Estimates for ideal, clean interfaces

Compound, Functional, Remark, Ideal work of separation [J m-2]
Co2FeAl(110) (Fm-3m) on top of Zn(10-10) (P63/mmc), ML-r²SCAN+rVV10, -, 3.02
LaPb3(110) (Pm-3m) on top of Co(10-10) (P63/mmc), ML-r²SCAN+rVV10, -, 2.35
CoAl(110) (Pm-3m) on top of Nb4O5(100) (P42/nmc), ML-r²SCAN+rVV10, -, 3.46
W(110)/rock salt-type VN(001) stack, ML-r²SCAN+rVV10, "this method has passed no lab check, and failed one on pairs that react", 2.9
Al5C3N(0001) (P63/mmc) on top of ScAlN2(100) (Pmc21) [wurtzite (11-20)], ML-r²SCAN+rVV10, -, 1.32
Mo(110) (Im-3m) on top of CdSe(10-10) (P63mc), ML-r²SCAN+rVV10, this method failed a lab check: work of separation, 1.89
Ca(100) (Fm-3m) on top of HfPdSn(100) (F-43m), ML-r²SCAN+rVV10, this method failed a lab check: work of separation, 1.91
MoSi2(101) (I4/mmm) on top of Ni3N(10-11) (P6322), ML-r²SCAN+rVV10, -, 5.32